Estimated by a model fitted to DFT

estimated HSE06 predicts that a nearest-neighbor pair of a V_Sn vacancy and a W_Sn substitution in rutile SnO2 has a E_B (neutral) of 3.78 eV.
estimated HSE06 predicts that As on Zn's site next to a vacancy of Zn in zinc-blende ZnSe has a binding energy (attraction positive) for As_Zn(+1) + v_Zn(0) → As_Zn–v_Zn(+1) of 0.39 eV.
estimated HSE06 predicts that F on O's site next to interstitial Li in wurtzite BeO (remark: shallow levels aren't counted) has a ε(+2/0) above the valence band maximum of 6.33 eV.
surrogate HSE06 gives diffusing In interstitials, q = +3 in HfO2 (polar orthorhombic) a migration barrier of 2.17 eV.
surrogate HSE06 predicts that Si substituting for S in the first coordination shell of Nb substituting for Mo in 2H-MoS2 (remark: shallow levels aren't counted) has a transition level above valence band (0/-1) of 0.33 eV.
surrogate HSE06 gives Be on the Ga sublattice directly beside substitutional Ca on the Ga site in zinc-blende GaAs a complex binding energy for total charge -1 of 0.1 eV.
estimated HSE06 predicts that F on O's site next to Mg on La's site in hexagonal La2O3 has a binding energy in the neutral charge state of 4.66 eV.
surrogate r2SCAN predicts that N migration by the vacancy mechanism in SiC [F-43m] (3C, on Si's site, paired with a vacancy of Si, charge +3) has an activation energy for migration of 6.65 eV.